Surrogate-model predictions

We ran surrogate r²SCAN+rVV10 on a film of tetragonal CrO$_2$ (101) on monoclinic NbAs$_2$ (001) and found that its W$_{sep}$ is 2.7 J m-2.

When a film of hexagonal Mo$_2$GaC (0001) on cubic LaRh$_2$ (100) is calculated with surrogate r²SCAN+rVV10, the W$_{sep}$ is 4 J m-2.

When a film of rhombohedral Ni$_3$Se$_2$ (10$\bar{1}$1) on L12 ThRh$_3$ (111) is calculated with surrogate r²SCAN+rVV10, the W$_{sep}$ is 2.2 J m-2.

When AgMg(110) on SiC(10−10) (4H structure) is calculated with surrogate r²SCAN+rVV10 (remark: this method failed its lab check), the W$_{sep}$ is 2.3 J m-2.

When a film of hcp Os (0001) on tetragonal NbPd$_3$ (001) is calculated with surrogate r²SCAN+rVV10, the W$_{sep}$ is 5.6 J m-2.

We ran surrogate r²SCAN+rVV10 on a film of orthorhombic Pt$_2$Ge$_3$ (001) on orthorhombic IrGe (001) and found that its W$_{sep}$ is 3.2 J m-2.

When a film of hexagonal Sr (0001) on FeB-type ZrGe (010) is calculated with surrogate r²SCAN+rVV10, the W$_{sep}$ is 1.6 J m-2.

We ran surrogate r²SCAN+rVV10 on a film of cubic ZnGa$_2$O$_4$ (100) on trigonal CaMg$_2$N$_2$ (0001) and found that its W$_{sep}$ is 1.7 J m-2.

We ran surrogate r²SCAN+rVV10 on I-4 Ni3P(101) on Pm-3m AuZn(110) and found that its W$_{sep}$ is 2.6 J m-2.

We ran surrogate r²SCAN+rVV10 on a film of tetragonal Zr$_3$Ge (100) on cubic GaAs (100) (remark: this method failed a lab check: work of separation) and found that its W$_{sep}$ is 3.3 J m-2.

When a film of pyrochlore Bi$_2$Ru$_2$O$_7$ (100) on bcc Cs (110) is calculated with surrogate r²SCAN+rVV10, the W$_{sep}$ is 1.8 J m-2.

When a film of cubic YP (100) on hexagonal LiPd (10$\bar{1}$0) is calculated with surrogate r²SCAN+rVV10, the W$_{sep}$ is 2.3 J m-2.

We ran surrogate r²SCAN+rVV10 on C2/m TaSb2(001) on Pm-3m MgPd(110) and found that its W$_{sep}$ is 2.4 J m-2.

We ran surrogate r²SCAN+rVV10 on a film of hexagonal HfB$_2$ (10$\bar{1}$1) on trigonal Ti$_2$O (10$\bar{1}$0) and found that its W$_{sep}$ is 4.5 J m-2.

We ran surrogate r²SCAN+rVV10 on a film of cubic InP (110) on pyrochlore Lu$_2$Sn$_2$O$_7$ (110) and found that its W$_{sep}$ is 0.9 J m-2.

We ran surrogate r²SCAN+rVV10 on a film of phase III KNO$_3$ (11$\bar{2}$0) on tetragonal Th$_2$N$_2$Te (103) and found that its W$_{sep}$ is 0.8 J m-2.